These notes report only estimates from a machine-learned model of what the named methods would give, not calculations or measurements. Some random noise has been added.

The estimated hybrid DFT (HSE06) value of the trapping energy (energy released when the neutral cluster binds one more neutral interstitial) for a single palladium interstitial added to the MgV cluster in Si-I is about 2.8 eV.
Density functional theory with estimated hybrid DFT (HSE06) puts the total complex binding energy (summed formation energies of the neutral constituents minus that of the neutral cluster) for the vacancy-centred SeTe3V cluster in Si at about 11.1 eV.
Going by estimated hybrid DFT (HSE06), the incremental binding energy (separate cluster and interstitial minus the combined complex, all neutral) for one iron atom in an interstitial position added to a vacancy with three Al on neighbouring lattice sites in elemental silicon-I should be about 2.0 eV.
The value we adopt for the estimated hybrid DFT (HSE06) sequential binding energy (energy with which the preformed neutral cluster holds one further neutral interstitial) of the Cu_i defect added to the vacancy-centred Bi4V cluster in diamond cubic Si is 0.86 eV.
If estimated hybrid DFT (HSE06) is used for the Ga2BiV cluster in Si, the resulting total binding energy (energy released on assembling the neutral cluster from isolated neutral defects) is about 5.11 eV.
The complex binding energy (neutral defects, > 0 is attractive) obtained with estimated hybrid DFT (HSE06) for Pd replacing Si complexed with Ga replacing Ge in zinc-blende Si0.5Ge0.5 (alloy in an ordered configuration) is about 0.3 eV.
With the estimated hybrid DFT (HSE06) functional, the trap binding energy (last interstitial only, all species neutral, positive if trapped) for the Sn2V cluster in diamond-cubic Ge (#227) after capturing an extra carbon atom between lattice sites works out to 4.49 eV.
What does estimated hybrid DFT (HSE06) give for the Eb for neutral defects (isolated defects minus complex) of a Cd-on-Ge substitution next to a Li interstitial in zinc-blende Si0.5Ge0.5 (long-range-ordered alloy)? 1.5 eV.
Based on estimated hybrid DFT (HSE06), the complex binding energy (neutral pair from neutral constituents, energy cost of separating the pair) for Re on Si's site next to interstitial Hf in diamond cubic Si (Fd-3m) is estimated at 1.8 eV.
Checked the estimated hybrid DFT (HSE06) stepwise interstitial binding energy for the defect in diamond-cubic Ge (Fd-3m) made by adding chromium at an interstitial site to a dopant-vacancy complex of composition As3V (remark: all defects neutral) and got about 2.6 eV.
According to estimated hybrid DFT (HSE06), the total association energy (energy released when the vacancy and all dopants come together, all species neutral) for a vacancy decorated with two N and one Sb on adjacent substitutional sites in diamond-cubic Ge equals 4.97 eV.
Based on estimated hybrid DFT (HSE06), the E$_{bind}$ for neutral pair from neutral constituents (positive = bound) for the complex formed by Li on a lattice site and Mn on a lattice site in germanium is estimated at 1.2 eV.
The estimated hybrid DFT (HSE06) binding energy for neutral pair from neutral constituents (positive = bound) for a gold interstitial defect paired with a substitutional scandium impurity at the germanium site in zinc-blende SiGe (alloy in an ordered configuration) is 2.81 eV.
Within estimated hybrid DFT (HSE06), the interstitial binding energy (relative to the existing neutral cluster and a distant neutral interstitial, positive if bound) for sulfur at an interstitial site added to the Bi2V complex in elemental silicon (Si) comes to 3.06 eV.
